To the reader: each result here is what a machine-learned model estimates the named functional would give, not a calculation or measurement. Some random noise has been added.

If you need the interfacial segregation energy (energy at the preferred interface site, taking the semiconductor interior as zero) for Al on a host lattice site at the boundary between Si(110) and a film of HfW2 (relaxed from COD 1538989) (remark: an idealized interface), ML-r2SCAN gives -1.53 eV.
Based on ML-r2SCAN, the interfacial segregation energy (energy at the preferred interface site, taking the semiconductor interior as zero) for Se occupying one Si site at the interface that SiGe(110) forms with Ta (remark: an idealized interface) is estimated at about -2.35 eV.
According to ML-HSE06, the association energy (energy released on pairing) for neutral pair from neutral constituents for Bi on the Cd site next to the Cr interstitial in zinc-blende cadmium(II) telluride (F-43m) equals 1.23 eV.
What does ML-r2SCAN give for the dopant segregation energy of the Al-on-Ge substitution at the interface between Ti2N and Ge(100) (remark: an idealized interface)? -0.5 eV.
ML-r2SCAN puts the relaxed work of separation (impurity left on the energetically preferred surface) for the RuAl(110)/aluminium diboride-type YB2(10-11) interface with P at a dose of 1.4e15 cm^-2 (remark: not checked against measurements) at 2.5 J m-2.
Q: What is the ML-HSE06 trapping energy (energy released when the neutral cluster binds one more neutral interstitial) for Si-I containing interstitial Au attached to a monovacancy with one In substituted in its first shell? A: about 4.63 eV.
[ML-r2SCAN] The interfacial work of separation for Ni(001) on matlockite-type BiOCl(001) with 9.3 atoms of H per square nanometre where the two meet (remark: not checked against measurements) is 0.21 J m-2.
The entry for interstitial Co next to interstitial Zr in zinc-blende GaP (F-43m) records the ML-HSE06 binding energy (positive if they attract) (between neutral defects) as 1.4 eV.
Applied to Mo(110) on ZrO2(101) (tetragonal zirconia type) with H at a dose of 1.3e15 cm^-2 where the two meet (remark: not checked against measurements), ML-r2SCAN gives the relaxed adhesion energy (work per area to split the interface, minimized over which surface keeps the impurity) as about 0.17 J m-2.
[ML-r2SCAN] The segregation energy (energy change on moving the dopant from inside the semiconductor to its most stable interface site) for the Zn_Si substitutional defect at the junction of Al and SiGe(100) (remark: an idealized interface) is about -0.7 eV.
Our ML-HSE06 estimate of the pairing energy (neutral defects, positive = bound) for a Cd-for-Ge substitution neighboring interstitial F in zinc-blende Si0.5Ge0.5 (ordered alloy structure) is about 1.6 eV.
For Fe on Mo's site next to interstitial Li in 2H-MoS2 (P63/mmc), we find the ML-HSE06 E$_b$ (neutral defects, positive = bound) to be 0.9 eV.
Here the association energy (positive = bound) for neutral pair from neutral constituents for the Mn–Fe complex (Mn_i–Fe_Hf) in hafnium zirconate (Pc, chemically ordered alloy) is given by ML-HSE06 as about 6.06 eV.
If ML-r2SCAN is used for the interface between NiAl(110) and ζ-Fe2N-type Mo2C(111) containing 12.2 atoms/nm² of Cl (remark: not checked against measurements), the resulting relaxed film-substrate work of separation is 0.7 J m-2.
